# Properties predicted by machine learning for known or invented materials (not simulated directly)

Task: estimate the ML-r2SCAN and r2SCAN+rVV10 result for Zn3In2Se6 [P3m1].
Answer: birefringence δ 0.100

Task: estimate the ML-HSE06 result for Ca5La2Sn2Te5 [I-42d].
Answer: birefringence δ 0.104

Q: What does ML-r²SCAN give for SrScO2F [P4/mmm]?
A: The birefringence δ is 0.107.

Q: What does ML-r2SCAN and r2SCAN+rVV10 give for BiMgSr2Sb [Cmc21]?
A: The birefringence δ is 0.043.

Task: estimate the ML-r2SCAN, of the electrons alone, at long wavelengths result for Ba6Fe2Al4O15 [P2/c].
Answer: birefringence δ 0.034

Q: What does ML-HSE06 give for GaCuF6 [Fm-3m]?
A: The birefringence δ is 0.000.

Task: estimate the ML-r²SCAN result for Y2GeWO8 [I-4].
Answer: birefringence δ 0.066

Task: estimate the ML-HSE06 result for Re2La3O9 [P-1].
Answer: birefringence δ 0.200

Q: What does ML-r2SCAN and r2SCAN+rVV10 give for Cd3YLi4Cl13 [I-42m]?
A: The birefringence δ is 0.014.

Q: What does ML-HSE06 give for K3(VF6)F2 [C222]?
A: The birefringence δ is 0.019.

Task: estimate the ML-HSE06 result for ordered Sr0.5Ca0.5H2 [Cmc21].
Answer: birefringence δ 0.027

Task: estimate the ML-HSE06 result for AlCe2NaAs2Cl5F8 [R-3].
Answer: birefringence δ 0.140

Q: What does ML-r2SCANh, of the electrons alone, at long wavelengths give for Dy2O2Se [P-3m1]?
A: The birefringence δ is 0.014.

Q: What does ML-HSE06, on the structure from r2SCAN+U, of the electrons alone, at long wavelengths give for Bi2Al4Sr3O12 [Pm]?
A: The birefringence δ is 0.065.

Q: What does ML-r2SCAN and r2SCAN+rVV10 give for POF [Pbca]?
A: The birefringence δ is 0.200.

Task: estimate the ML-HSE06 result for Al3Li3Ge6H3O11 [P-1].
Answer: birefringence δ 0.157

Q: What does ML-HSE06 give for Ta3Sn3PbO12 [P2]?
A: The birefringence δ is 0.111.

Task: estimate the ML-HSE06 result for SrCo3V2O10H2 [R-3m].
Answer: birefringence δ 0.032

Task: estimate the ML-HSE06 result for Bi10Cr3Mn5Se2O30 [P-1].
Answer: birefringence δ 0.117

Task: estimate the ML-r²SCAN result for Pb3C2TiO9 [P3m1].
Answer: birefringence δ 0.155

Q: What does ML-HSE06 give for MgPO3 [Cmcm]?
A: The birefringence δ is 0.053.

Q: What does ML-HSE06 give for NaLa2TaO6 [P21/c]?
A: The birefringence δ is 0.051.

Q: What does ML-HSE06 give for Na2Cu2P2O7F2 [C2/c]?
A: The birefringence δ is 0.077.

Task: estimate the ML-HSE06 result for Cu2AsNO7 [Cm].
Answer: birefringence δ 0.212

Task: estimate the ML-r²SCAN result for BeAl10CdGe2Bi2P12 [P21/c].
Answer: birefringence δ 0.148

Task: estimate the ML-r²SCAN result for Ba4Zr2SnTeO12 [R3].
Answer: birefringence δ 0.025

Q: What does ML-HSE06 give for CrSc2S4 [I41/amd]?
A: The birefringence δ is 0.095.

Task: estimate the ML-HSE06 result for La2OSe2 [Pba2].
Answer: birefringence δ 0.077

Q: What does ML-r²SCAN give for Ba2Mg2TeSeF2 [P4mm]?
A: The birefringence δ is 0.215.

Task: estimate the ML-r2SCANh, of the electrons alone, at long wavelengths result for Ta4BiCsO4F16 [Pnn2].
Answer: birefringence δ 0.090

Q: What does ML-HSE06 give for Ba4PdO6 [R-3c]?
A: The birefringence δ is 0.035.

Task: estimate the ML-HSE06 result for CuBiO3 [Pnma].
Answer: birefringence δ 0.436